Estimated by a model fitted to DFT

Calculations on Wᵢ-La_W in 2H-tungsten diselenide with ML-hybrid DFT (HSE06) yield a complex binding energy for neutral pair from neutral constituents (> 0 is attractive) of 2.53 eV.
Calculations on B on Si's site next to Ru on C's site in 3C-SiC (space group F-43m) with ML-hybrid DFT (HSE06) yield a complex binding energy for (B_Si-Ru_C)⁺¹ formed from B_Si⁻¹ + Ru_C⁺² (> 0 is attractive) of 2.66 eV.
With estimated hybrid DFT (HSE06), we obtain for P on N's site next to interstitial K in wurtzite GaN (space group P63mc) a complex binding energy for EF = Ev + Eg/2 (> 0 is attractive) of 0.18 eV.
Calculations on Liᵢ-Ti_Al in theta-aluminium oxide (space group C2/m) with ML-predicted hybrid DFT (HSE06) yield a complex binding energy for p-type limit, EF = Ev (> 0 is attractive) of -0.52 eV.
Calculations on interstitial F next to interstitial Li in diamond cubic Si (space group Fd-3m) with estimated hybrid DFT (HSE06) yield a complex binding energy for n-type limit, EF = Ec (> 0 is attractive) of 0.89 eV.
With ML-hybrid DFT (HSE06), we obtain for C on O's site next to Te on O's site in HfO2 (space group Pca21) a complex binding energy for neutral pair from neutral constituents (> 0 is attractive) of 1.9 eV.
With ML-hybrid DFT (HSE06), we obtain for Fe_Al-As_Al in AlN (aluminum nitride) a complex binding energy for (As_Al-Fe_Al)⁺¹ formed from As_Al⁺¹ + Fe_Al⁰ (> 0 is attractive) of 0.98 eV.
With estimated hybrid DFT (HSE06), we obtain for Oᵢ-Nb_Si in α-quartz silicon dioxide a complex binding energy for (Nb_Si-Oᵢ)⁻³ formed from Nb_Si⁻¹ + Oᵢ⁻² (> 0 is attractive) of -0.32 eV.